Note: every value here is a machine-learned estimate of the named method's result; none was calculated or measured. Some random noise has been added.

As for one N atom in place of a host Ge atom at an interface site in the ScGe/Ge(100) stack (remark: an idealized interface), the interfacial segregation energy (energy at the preferred interface site, taking the semiconductor interior as zero) with estimated r2SCAN comes out at -3.1 eV.
Property: interfacial segregation energy (energy at the preferred interface site, taking the semiconductor interior as zero); system: the Co interstitial at the Si(110) face beneath a layer of VGe2 (CrSi2 type) (remark: an idealized interface); estimated r2SCAN value: -2.4 eV.
The estimated r2SCAN interface segregation energy (lowest-energy interface site minus semiconductor bulk site) for an interface between MgIn (relaxed from COD 1538230) and Si(100) containing substitutional As on the Si site (remark: an idealized interface) is -1.1 eV.
We report the estimated r2SCAN interfacial segregation energy for substitutional Bi at an interface site in the YSi/Ge(110) stack (remark: an idealized interface) as -1.3 eV.
Q: What is the estimated r2SCAN segregation energy for the Mo_i defect at the boundary between Ge(100) and a film of ErSi (remark: an idealized interface)? A: -1.9 eV.
Our estimated r2SCAN estimate of the dopant segregation energy (positive if the dopant prefers the semiconductor interior to every interface site) for one Fe atom in an interstitial position at the interface of Si(100) with an overlayer of ZrGe (FeB type) (remark: an idealized interface) is about -2.4 eV.
Our estimated r2SCAN estimate of the segregation energy for the Pt3Si/SiGe(100) heterointerface hosting Zn at a site normally held by Si (remark: an idealized interface) is -0.35 eV.
We report the estimated r2SCAN minimum segregation energy (interface minus semiconductor interior, at the most favourable site) for the Pt_i defect where Lu3Si5 meets Ge(100) (remark: an idealized interface) as -3.3 eV.
For a system consisting of one Zn atom in an interstitial position at the interface of Ge(110) with an overlayer of YSi (remark: an idealized interface), the estimated r2SCAN minimum segregation energy (interface minus semiconductor interior, at the most favourable site) is -1.73 eV.
Here the energy of segregation (dopant at the optimal interface site minus dopant in the semiconductor) for Al occupying one Si site in the interfacial region of WNi4/Si(111) (remark: an idealized interface) is given by estimated r2SCAN as about -1.6 eV.
